Surrogate-model predictions

{"formula": "orthorhombic Pt2Ge3(100)/CsCl-type PrMg(110) interface", "xc": "surrogate r2SCAN+rVV10", "W_sep [J m⁻²]": 2.9}
{"formula": "zinc-blende AgI(110)/cubic GaAs(110) interface", "xc": "surrogate r2SCAN+rVV10", "W_sep [J m⁻²]": 0.39}
{"formula": "orthorhombic IrGe(011)/body-centered cubic K(110) interface", "xc": "surrogate r2SCAN+rVV10", "W_sep [J m⁻²]": 1.34}
{"formula": "CuAu-I-type MnPt(101)/tetragonal CoPt(001) interface", "xc": "surrogate r2SCAN+rVV10", "W_sep [J m⁻²]": 4.14}
{"formula": "tetragonal W2B(101)/orthorhombic Cr3C2(001) interface", "xc": "surrogate r2SCAN+rVV10", "W_sep [J m⁻²]": 5.35}
{"formula": "full-Heusler Co2MnSn(100)/tetragonal Co2B(110) interface", "xc": "surrogate r2SCAN+rVV10", "W_sep [J m⁻²]": 4.58}
{"formula": "tetragonal Ta5Si3(101)/tetragonal Ta2B(211) interface", "xc": "surrogate r2SCAN+rVV10", "W_sep [J m⁻²]": 4.69}
{"formula": "hexagonal Ti2GaC(0001)/tetragonal Zr2Ni(211) interface", "xc": "surrogate r2SCAN+rVV10", "W_sep [J m⁻²]": 3.93}